# Estimates from a network trained on simulations (not first-principles results)

Mg2PtAu (space group Pmc21) by ML-r2SCAN => permittivity at 633 nm (ε2) 15.6